Q: What does ML-DFT-HSE06 give for Zr incorporated on the S sublattice (ZrS) in LaBS3O12 (space group C2/c, No. 15) (remark: further charges may be stable)?
A: The charge-state transition level (−/0) referenced to the VBM is 4.4 eV.

Task: estimate the ML-r2SCAN+rVV10 result for Ca2AsXeBr3 (space group C2/c).
Answer: electron effective mass m* 0.6 m0

Task: estimate the ML-r2SCAN with HSE06 band edges result for the H interstitial (H_{i}) in indium gallium oxide InGaO3 (space group P63/mmc, No. 194) (remark: further charges may be stable).
Answer: charge-state transition level (0/+) referenced to the VBM 3.3 eV

Task: estimate the ML-DFT-HSE06 result for the (021) surface plane of ordered MoTe0.5Se1.5 (space group Cmce, No. 64) (from the bulk band edges).
Answer: ionization potential 5.3 eV

Task: estimate the ML-r2SCAN+rVV10 result for a-Nb–Si–O–H (5 at.% Nb, 62 at.% Si, 7 at.% O and 26 at.% H, ρ = 2.322 g/cm³) (remark: a learned potential made the glass).
Answer: energy of formation -0.1 eV per atom

Task: estimate the ML-DD-RSH-CAM result for Zn incorporated on the Li sublattice (ZnLi) in lithium gallium telluride (LiGaTe2) (space group I-42d, No. 122) (remark: further charges may be stable).
Answer: charge-state transition level (0/+) referenced to the VBM 2.5 eV

Q: What does ML-r2SCAN+rVV10 give for BaLaThCuAu2Bi4 (space group Cc)?
A: The r2SCAN-BTE orientationally averaged lattice thermal conductivity at 300 K in the isotopically pure limit is 1.2 W/(m K).

Task: estimate the ML-r2SCAN+rVV10 result for the La(111)/Hf-terminated SrHfO3(010) interface (remark: this method failed a lab check).
Answer: work of interfacial separation per unit area 1.8 J/m2

Q: What does ML-r2SCAN with hybrid band edges give for a-Lu0.8Ta0.2O1.7 on a GaN substrate (remark: a learned potential made the glass; this method failed a lab check)?
A: The electron barrier height is 1.6 eV.

Task: estimate the ML-r2SCAN+U result for the copper lanthanum oxide Cu2La2O5 (space group Pna21, No. 33) (remark: without LO-TO splitting).
Answer: highest optical phonon frequency at Γ 617 1/cm

Task: estimate the ML-r2SCAN+rVV10 result for I41/a CaWO4(101) on Fm-3m TaN(100) (remark: this method failed a lab check).
Answer: interface separation energy 1.0 J/m2

Task: estimate the ML-DFT-r2SCAN result for the Ca-Zn-Ir compound Ca2Zn3Ir6 (space group P-62m, No. 189).
Answer: plasma frequency 2.9 eV